hexagonal MgSe (P63/mmc) by ML-r²SCAN+rVV10 (remark: without LO-TO splitting) => top zone-centre optical mode 321 1/cm